Surrogate-model predictions for known or invented materials (not calculations):

Within ML-HSE06, CuMg2BiTe4 [I-42m] is found to have an optical permittivity ε_opt of 8.1.